Estimates for ideal, clean interfaces

Q: What does ML-estimated r2SCAN+rVV10 give for a film of Fe₃Al₂Si₄(021) (Cmcm) on HfN(100) (Fm3̄m)?
A: The W_sep is 2.68 J/m².

Task: estimate the ML-estimated r2SCAN+rVV10 result for a film of Nb₅B₆(010) (Cmmm) on SrO₂(001) (I4/mmm) (remark: this method failed a lab check: work of separation).
Answer: W_sep 5.38 J/m²